| Compound | Symmetry | System | Method | Result |
|---|---|---|---|---|
| Ba3Pt4La2 | C2/m | (31-1)-oriented surface | ML-r²SCAN | work function 2.47 eV |
| BaCuP | P-6m2 | - | ML-HSE06 | shear modulus 39.2 GPa |
| CaLaNi6W2B2 | P6/mmm | - | ML-r²SCAN | shear modulus 76 GPa |
| Co2AlSi3 | Pn-3m | (111)-oriented surface | ML-GGA-PBEsol | work function 4.86 eV |